# Surrogate-model predictions for materials that may not exist (not calculations)

At the ML-r2SCAN meta-GGA level, the Pd–Co antisite pair in CoPd₁₁Tl₁₂ (space group Fmmm, no. 69) (charge: 0) shows an energy cost of swapping two nearby atoms of 0.02 eV.
According to ML-r2SCAN meta-GGA, Nb and Be on each other's sites in Nb2BeSi (space group Amm2) (charge: 0) has an energy cost of swapping two nearby atoms of 3.69 eV.
According to ML-r2SCAN+rVV10, the Ge–Sn antisite pair in Sn₃GeS₈ (space group P4̄, no. 81) (charge: 0) has an energy cost of swapping two nearby atoms of 0.05 eV.
According to ML-r2SCAN meta-GGA, the Bi–Rh antisite pair in Sc₂Bi₂Pd₂RuRh (space group Pmm2, no. 25) (charge: 0) has an energy cost of swapping two nearby atoms of 1.69 eV.
At the ML-r2SCAN+rVV10 level, the Ta–Se antisite pair in tantalum diselenide (space group R3m, no. 160) (charge: 0) shows an energy cost of swapping two nearby atoms of 6.83 eV.
According to ML-r2SCAN+rVV10, the S–Se antisite pair in PtSeS (space group P6̄m2, no. 187) (charge: 0) has an energy cost of swapping two nearby atoms of -0.11 eV.
According to ML-r2SCAN+U, the Ni–Ca antisite pair in CaNiP₂O₇ (space group P2₁/c, no. 14) (charge: 0) has an energy cost of swapping two nearby atoms of 1.46 eV.
According to ML-r2SCAN meta-GGA, the C–Ta antisite pair in Ta₃C (space group Pnma, no. 62) (charge: 0) has an energy cost of swapping two nearby atoms of 10.59 eV.
According to ML-r2SCAN meta-GGA, the Bi–Y antisite pair in BiY₇O₁₂ (space group I2₁2₁2₁, no. 24) (charge: 0) has an energy cost of swapping two nearby atoms of 0.18 eV.
At the ML-r2SCAN meta-GGA level, Sc and Cd on each other's sites in Cd2Sc2O5 (space group Ima2) (charge: 0) shows an energy cost of swapping two nearby atoms of 0.29 eV.
According to ML-r2SCAN meta-GGA, the B–O antisite pair in boron oxide (space group C2, no. 5) (charge: 0) has an energy cost of swapping two nearby atoms of 9.32 eV.
According to ML-r2SCAN meta-GGA, Ag and Pb on each other's sites in LaPrAgPb (space group F-43m) (charge: 0) has an energy cost of swapping two nearby atoms of 0.18 eV.
According to ML-r2SCAN+rVV10, Si and S on each other's sites in SiS2 (space group P42/nmc) (charge: 0) has an energy cost of swapping two nearby atoms of 4.93 eV.
According to ML-r2SCAN meta-GGA, the Sc–Eu antisite pair in Eu₃Sc₅O₁₂ (space group Ia3̄d, no. 230) (charge: 0) has an energy cost of swapping two nearby atoms of 1.43 eV.
At the ML-r2SCAN meta-GGA level, Ga and Co on each other's sites in Co2Ga5 (space group P63/mmc) (charge: 0) shows an energy cost of swapping two nearby atoms of 1.78 eV.
At the ML-r2SCAN meta-GGA level, Sc and La on each other's sites in LaY6ScAg8 (space group P4/mmm) (charge: 0) shows an energy cost of swapping two nearby atoms of -0.04 eV.
According to ML-r2SCAN meta-GGA, the Na–Se antisite pair in Na₁₆Se₇ (space group I4̄3m, no. 217) (charge: 0) has an energy cost of swapping two nearby atoms of 3.23 eV.
At the ML-r2SCAN+U level, the Pd–Ga antisite pair in PdGa₂O₅ (space group P1̄, no. 2) (charge: 0) shows an energy cost of swapping two nearby atoms of 0.73 eV.
According to ML-r2SCAN+rVV10, the Cd–Te antisite pair in cadmium telluride (space group P6₃mc, no. 186) (charge: 0) has an energy cost of swapping two nearby atoms of 4.85 eV.
At the ML-r2SCAN+rVV10 level, the Ag–Si antisite pair in Cs₂Li₂SiAgSbAs₂ (space group Cmme, no. 67) (charge: 0) shows an energy cost of swapping two nearby atoms of 1.30 eV.
According to ML-r2SCAN meta-GGA, Pt and Ag on each other's sites in Mg6PtAg (space group R-3m) (charge: 0) has an energy cost of swapping two nearby atoms of 0.19 eV.
According to ML-r2SCAN meta-GGA, the In–Ce antisite pair in CeInOSe₂ (space group Aem2, no. 39) (charge: 0) has an energy cost of swapping two nearby atoms of 2.22 eV.
According to ML-r2SCAN meta-GGA, the Al–Ge antisite pair in YRhAl₄Ge₂ (space group R3̄m, no. 166) (charge: 0) has an energy cost of swapping two nearby atoms of 1.50 eV.
According to ML-r2SCAN meta-GGA, the Al–Sc antisite pair in ScAl₃N₄ (space group Cm, no. 8) (charge: 0) has an energy cost of swapping two nearby atoms of -0.77 eV.
At the ML-r2SCAN meta-GGA level, the Sn–La antisite pair in LaSn₂ (space group Imma, no. 74) (charge: 0) shows an energy cost of swapping two nearby atoms of 2.62 eV.
According to ML-r2SCAN meta-GGA, the Ag–Pd antisite pair in YPdAg (space group P6₃/mmc, no. 194) (charge: 0) has an energy cost of swapping two nearby atoms of 0.18 eV.
According to ML-r2SCAN meta-GGA, the Pt–Mg antisite pair in Mg₅NiPt₄ (space group P4/mmm, no. 123) (charge: 0) has an energy cost of swapping two nearby atoms of 1.90 eV.
According to ML-r2SCAN meta-GGA, the Sn–Zr antisite pair in Zr₈Si₃SnC (space group P6̄m2, no. 187) (charge: 0) has an energy cost of swapping two nearby atoms of 3.34 eV.
According to ML-r2SCAN meta-GGA, Y and La on each other's sites in La5YN4 (space group C2/m) (charge: 0) has an energy cost of swapping two nearby atoms of -0.09 eV.
At the ML-r2SCAN meta-GGA level, the Ga–Bi antisite pair in Bi₄Ga₂O₉ (space group P2₁/c, no. 14) (charge: 0) shows an energy cost of swapping two nearby atoms of 1.93 eV.
According to ML-r2SCAN+U, the H–O antisite pair in iron(III) phosphite (space group P6₃/m, no. 176) (charge: 0) has an energy cost of swapping two nearby atoms of 1.86 eV.
At the ML-r2SCAN meta-GGA level, H and Rh on each other's sites in TbRhH3 (space group Cmcm) (charge: 0) shows an energy cost of swapping two nearby atoms of 2.20 eV.